Machine-learned estimates follow: all values approximate what the named method would give, and none is a calculation or measurement. Some random noise has been added.

For one cobalt atom in an interstitial position added to the Be2V cluster in diamond-cubic germanium (Fd-3m), the ML-estimated hybrid DFT (HSE06) interstitial binding energy (relative to the existing neutral cluster and a distant neutral interstitial, positive if bound) is about 2.7 eV.
[ML-estimated DFT (r2SCAN)] The interfacial dopant segregation energy for a single bismuth atom replacing Ge at the plane of contact between alpha-FeSi2 (tetragonal) and germanium(100) (remark: an idealized interface) is about -2.1 eV.
Within the ML-estimated hybrid DFT (HSE06) approximation, the incremental binding energy (separate cluster and interstitial minus the combined complex, all neutral) for the defect in α-germanium made by adding a single copper interstitial to the dopant-decorated vacancy In4V takes the value 1.0 eV.
For gold at an interstitial site added to the vacancy-centred AlV cluster in Si-I, the trapping energy (energy released when the neutral cluster binds one more neutral interstitial) at the ML-estimated hybrid DFT (HSE06) level of theory is 4.9 eV.
Property: binding energy for neutral pair from neutral constituents (positive = bound); system: interstitial Ni next to interstitial S in HfSiO4 (I41/amd); ML-estimated hybrid DFT (HSE06) value: about 4.33 eV.
This section concerns an interstitial carbon atom paired with an aluminum dopant on a gallium site in 3C-GaP, whose E_b (positive = bound) for neutral defects in ML-estimated hybrid DFT (HSE06) is about 0.42 eV.
The predicted neutral-pair binding energy for one cobalt atom adsorbed on the sheet directly beside bismuth occupying one S site in monolayer tungsten disulfide, using ML-estimated hybrid DFT (HSE06), is about 1.30 eV.
System: hafnium at an interstitial site at the interface that SiGe(100) forms with YGe (remark: an idealized interface); functional: ML-estimated DFT (r2SCAN); best-site segregation energy (interface minus semiconductor interior): about -1.8 eV.
In the ML-estimated DFT (r2SCAN) description of titanium nitride (001) bonded to TaN-terminated ditantalum nitride (-12-11) (ε-Fe2N type) with boron at a dose of 2.0e14 cm^-2 in between (remark: not checked against measurements), the work of separation after relaxation is about 2.76 J/m2.
System: the titanium–barium complex (Tiᵢ–Ba_Si) in 3C-SiC (F-43m, #216); functional: ML-estimated hybrid DFT (HSE06); Eb (isolated defects minus complex) for neutral defects: 3.0 eV.
For a ruthenium–lithium defect pair (Ru_i–Li_i) in 2H-WS2, we find the ML-estimated hybrid DFT (HSE06) binding energy E_b (isolated defects minus complex) for neutral pair from neutral constituents to be 0.4 eV.
Checked the ML-estimated hybrid DFT (HSE06) binding energy (positive if they attract) (between neutral defects) for C on N's site next to interstitial Na in beta-Si3N4 (P63/m) and got 4.08 eV.
Estimated work of separation (relaxed separated slabs minus the joined interface, per unit area, with the impurity on its preferred side) for the interface between osmium(0001) and nickel germanide (111) (MnP type) containing a sheet density of 1.1e15 chlorine atoms per cm² (remark: not checked against measurements) (ML-estimated DFT (r2SCAN)): 0.5 J/m2.
The table lists the ML-estimated DFT (r2SCAN) interfacial dopant segregation energy for the Pd_i defect located at the SiGe(110)/tantalum disilicide boundary (remark: an idealized interface) as about -1.9 eV.
In this work, the complex binding energy (neutral pair from neutral constituents, energy released on pairing) for Fe_{i}-Ge_{C} in C (Fd-3m) at the ML-estimated hybrid DFT (HSE06) level is 1.0 eV.
ML-estimated r2SCAN+rVV10 predicts the relaxed adhesion energy (work per area to split the interface, minimized over which surface keeps the impurity) for an interface holding 0.43 ML of fluorine between nickel(111) and Ti-terminated titanium aluminum carbide 312 (0001) (312 MAX type) (remark: this method has passed no lab check, and failed one on pairs that react) to be 1.4 J/m2.
Question: For interstitial manganese at the buried interface of iridium-covered SiGe(110) (remark: an idealized interface), what is the interface segregation energy in ML-estimated DFT (r2SCAN)? Answer: about -2.0 eV.
As for magnesium silicon nitride (100) (β-NaFeO2 type) coated with barium(110), with 8.3e14 oxygen atoms per square centimetre at the boundary (remark: this method failed its lab check), the relaxed separation work with ML-estimated r2SCAN+rVV10 comes out at 1.3 J/m2.
